| compound | space group | method | remark | result |
|---|---|---|---|---|
| B4H14RuC12O10 | P2_1/c | ML-r2SCAN+rVV10 shifted to the HSE06 gap | - | refractive index at 589 nm 1.78 |
| Fm-3m Rb2Se(111) on P63/mmc BaAgP(0001) | - | ML-r2SCAN+rVV10 | - | interface dipole -0.54 eV |
| SnZn2La3 | P3 | ML-r²SCAN | - | states at the Fermi level 0.78 per eV per atom |
| P63/mmc Re(0001) on I-42d SiO2(001) | - | ML-r2SCAN+rVV10 with HSE06 band edges | this method failed a lab check | hole barrier 4.52 eV |
| Pr3Ge2O7Cl3 | P2/c | ML-r²SCAN | - | birefringence 0.036 |
| Gd2Sr2Cs2Te3Se3 | Cmcm | ML-r2SCAN+rVV10 | - | predicted least direct gap 1.67 eV |
| Pd15Ag9Fe5Zn | P4mm | ML-r²SCAN | - | elastic constant (C13) 136 GPa |
| GaPdNiBa | R3m | ML-r²SCAN | - | resistivity times mean free path 15.3 ×10⁻¹⁶ Ω m² |
| ScYSi | Cmcm | ML-r²SCAN | - | interband ε2 (1 eV) 17.6 |
| Mg6ZrZnSn2 | Amm2 | ML-r²SCAN | - | resistivity times mean free path along best axis 18.5 ×10⁻¹⁶ Ω m² |
| Rh3CsK2F12 | R-3m | ML-r2SCAN shifted to the HSE06 gap | - | Abbe number 17.7 |
| Cu2Sr6N | Fm-3m | ML-r²SCAN | - | sunlight absorbed by an opaque piece 50.5 % |